Rough figures, taken from calculations and perturbed at random.

In this work, the binding energy (positive if they attract) (Nb_Zr(+1) + O_i(0) → Nb_Zr–O_i(+1)) for the Nb_{Zr}–O_{i} complex in monoclinic O2Zr (P21/c, #14) (remark: Nb_Zr–O_i(+1) is lower with its parts further apart) at the approximate r²SCAN level is about 0.23 eV.
Approximate HSE binding energy (positive if they attract) (Fermi level at the valence band's top) for the Mg_{Al}–V_{La} complex in rhombohedral AlLaO3 (remark: the host may rearrange around Mg_Al–v_La(+1); a lower state of Mg_Al–v_La(+1) may be missing): 1.10 eV.
With exchange and correlation described by approximate HSE, the binding energy (positive if they attract) (Fermi level at mid-gap) for the Cd_{In}–O_{P} complex in zinc-blende InP (F-43m, #216) is about 1.3 eV.
If approximate r²SCAN is used for the La_{Zr}–Sr_{Hf} complex in HfO4Zr (Pc, #7, alloy in an ordered configuration), the resulting binding energy (positive if they attract) (La_Zr(-1) + Sr_Hf(-2) → La_Zr–Sr_Hf(-3)) is -0.47 eV.
Evaluating the binding energy (positive if they attract) (La_Hf(-1) + Nb_Hf(+1) → La_Hf–Nb_Hf(0)) for the La_{Hf}–Nb_{Hf} complex in monoclinic HfO2 (P21/c, #14) with approximate HSE gives 0.02 eV.
Note on the Ca_{Zr}–Ga_{Zr} complex in monoclinic O2Zr (remark: the host may rearrange around Ca_Zr–Ga_Zr(-1); the host may rearrange around Ca_Zr(0)): binding energy (positive if they attract) (Ca_Zr(0) + Ga_Zr(-1) → Ca_Zr–Ga_Zr(-1)) with approximate HSE is 1.5 eV.
Here the binding energy (positive if they attract) (Fermi level at the conduction band's bottom) for the Sc_{Ga}–V_{Ga} complex in wurtzite GaN (P63mc, #186) (remark: Sc_Ga–v_Ga can rearrange into a lower defect) is given by approximate HSE as about -0.02 eV.
Estimated binding energy (positive if they attract) (Si_N(+2) + Ti_Si(0) + h⁺ → Si_N–Ti_Si(+3)) for the Si_{N}–Ti_{Si} complex in beta-N4Si3 (approximate HSE): about 3.0 eV.
System: the Cl_{O}–Cl_{O} complex in zincite (OZn); functional: approximate HSE; binding energy (positive if they attract) (Fermi level at the valence band's top): -0.67 eV.
For Al on Ge's site next to interstitial H in rutile GeO2 (P42/mnm), the binding energy (positive if they attract) (Fermi level at mid-gap) at the approximate HSE level of theory is about 0.57 eV.
